Machine-learning estimates, not calculations

[estimated r2SCAN+rVV10] tetragonal Ti5Si4(001)/WC-type ZrTe(11-20) stack: work of separation = 2.4 J/m²
[estimated r2SCAN+rVV10] cubic YIr2(110)/cubic PtSn2(110) stack: work of separation = 2.9 J/m²
[estimated r2SCAN+rVV10] tetragonal Bi2O2Te(101)/monoclinic As2Te3(001) stack: work of separation = 0.3 J/m²
[estimated r2SCAN+rVV10] cubic CrN(100)/orthorhombic CaH2(001) stack: work of separation = 1.2 J/m²
[estimated r2SCAN+rVV10] cubic Nb3Al2C(100)/tetragonal HfSiS(001) stack: work of separation = 1.7 J/m²
[estimated r2SCAN+rVV10] NaCl-type ThP(100)/cubic GaSb(110) stack (remark: this method failed a lab check: work of separation): work of separation = 1.1 J/m²
[estimated r2SCAN+rVV10] NaCl-type ThSe(100)/rhombohedral Bi2Se3(0001) stack (remark: this method failed a lab check: work of separation): work of separation = 1.2 J/m²
[estimated r2SCAN+rVV10] Si-terminated FeSi-structured CoSi(111)–RuAl(110) interface (remark: this method has passed no lab check, and failed one on pairs that react): work of separation = 4 J/m²
[estimated r2SCAN+rVV10] orthorhombic Bi2TeO6(010)/orthorhombic AlInN2(010) [wurtzite (10-10)] stack: work of separation = 1.5 J/m²
[estimated r2SCAN+rVV10] cubic MgAg(111)/4H-CdBr2(0001) [4H polytype] stack (remark: this method failed a lab check: work of separation): work of separation = 0.3 J/m²
[estimated r2SCAN+rVV10] trigonal PtSe2(0001)/tetragonal SrTiN2(001) stack (remark: this method failed a lab check: work of separation): work of separation = 0.7 J/m²
[estimated r2SCAN+rVV10] hexagonal Ti(0001)/cubic ZrO2(110) stack (remark: this method failed a lab check: work of separation): work of separation = 2.8 J/m²
[estimated r2SCAN+rVV10] cubic YB12(110)/monoclinic InNbO4(010) stack (remark: this method failed a lab check: work of separation): work of separation = 2.2 J/m²
[estimated r2SCAN+rVV10] tetragonal Ba2Nb5O9(001)/hexagonal YCuO2(11-20) stack (remark: this method failed a lab check: work of separation): work of separation = 1.6 J/m²
[estimated r2SCAN+rVV10] tetragonal ZrS(001)/face-centered cubic Rh(100) stack: work of separation = 2.7 J/m²
[estimated r2SCAN+rVV10] α-Ta(100)/orthorhombic ThSe2(100) stack (remark: this method failed a lab check: work of separation): work of separation = 2 J/m²